Estimates from a network trained on simulations for real and hypothetical materials (not first-principles results)

| Crystal | Space group | Case | Method | Surface energy [J/m²] |
|---|---|---|---|---|
| Lu₆Al₁₇GeAu₁₅ | Cmmm | (131)-oriented surface | ML-r2SCAN meta-GGA | 1.25 |
| Dy₃SbP₂ | Immm | (130)-oriented surface | ML-r²SCAN+rVV10 | 0.89 |
| AgZnGaS₃ | I4̄2d | (101)-oriented surface | ML-r2SCAN meta-GGA | 0.48 |
| Zr₅S₈ | R3̄m | (0001)-oriented surface | ML-r2SCAN meta-GGA | 0.53 |
| Cu₃ZnTe₄ | P4̄3m | (331)-oriented surface | ML-r2SCAN meta-GGA | 0.40 |
| K₂AgZn₂TaO₆ | C2/m | (111̄)-oriented surface | ML-r2SCAN meta-GGA | 0.67 |
| Ba₃PtAcO₂Br | P4/nmm | (110)-oriented surface | ML-r²SCAN+rVV10 | 0.50 |
| Mg₅SiAs₂ | R3̄m | (0001)-oriented surface | ML-r2SCAN meta-GGA | 0.54 |
| La₂EuAlO₆ | P2₁/c | (112)-oriented surface | ML-r2SCAN meta-GGA | 1.14 |
| Hf₆ScTiRh₈ | P3̄m1 | (011̄1)-oriented surface | ML-r2SCAN meta-GGA | 1.81 |
| AlTi₄Te₈ | C2/m | (101̄)-oriented surface | ML-r2SCAN meta-GGA | 0.22 |
| ZrSe | P-6m2 | (10-11) surface | ML-r2SCAN meta-GGA | 1.42 |
| Cu4GeTe4 | P-3m1 | (0001) surface | ML-r2SCAN meta-GGA | 0.11 |
| C₂₆H₃₈N₆S₂ | P1̄ | (1̄12)-oriented surface | ML-r2SCAN meta-GGA | 0.06 |
| Ag₂CdSnS₄ | I4̄2m | (211)-oriented surface | ML-r²SCAN+rVV10 | 0.58 |
| Sc₅MgRe₄ | P4/mmm | (101)-oriented surface | ML-r2SCAN meta-GGA | 1.64 |
| PbGeTe₂ | Pm | (111)-oriented surface | ML-r²SCAN+rVV10 | 0.36 |
| Ce3SnO | Pm-3m | (310) surface | ML-r²SCAN+rVV10 | 1.19 |
| Sc2AlRu | P63/mmc | (10-10) surface | ML-GGA-PBEsol | 1.46 |
| La₂SiGa₃ | R3̄m | (112̄0)-oriented surface | ML-r2SCAN meta-GGA | 0.99 |
| Ca₄Sb₆O₁₉ | I23 | (301)-oriented surface | ML-r2SCAN meta-GGA | 1.29 |
| BeZn2Te3 | Cc | (33-1) surface | ML-r²SCAN+rVV10 | 0.48 |
| CaAg2GeTe4 | P-1 | (100) surface | ML-r2SCAN meta-GGA | 0.20 |
| Mg6Cd2SeS7 | P3m1 | (11-20) surface | ML-r2SCAN meta-GGA | 0.54 |
| Hf₄CoNi | I422 | (100)-oriented surface | ML-r2SCAN meta-GGA | 2.08 |
| CsK₂Na₃Ca₃Nb₃As₉ | P2₁2₁2₁ | (110)-oriented surface | ML-r²SCAN+rVV10 | 0.56 |
| MnCoSi₄ | I4₁/acd | (112)-oriented surface | ML-r2SCAN meta-GGA | 1.71 |
| Cu₂BeSnTe₄ | I4̄2m | (110)-oriented surface | ML-r²SCAN+rVV10 | 0.54 |
| Ni₃Pt₇ | P4/mmm | (104)-oriented surface | ML-r2SCAN meta-GGA | 1.74 |
| Li₂RhZn | Fm3̄m | (311)-oriented surface | ML-r2SCAN meta-GGA | 1.11 |
| NiInSn | Cmcm | (010)-oriented surface | ML-r2SCAN meta-GGA | 0.77 |
| Y₈ZnTe₄S₃ | R3̄m | (011̄2)-oriented surface | ML-r²SCAN+rVV10 | 0.83 |